Estimated by a model fitted to DFT

With estimated HSE06, we obtain for Li substituting for Ga immediately neighbouring Zr at a site normally held by Ga in InGaZnO4 (P2/m) (an ordered alloy) (remark: shallow levels aren't counted) a transition level above valence band (0/-1) of 0.74 eV.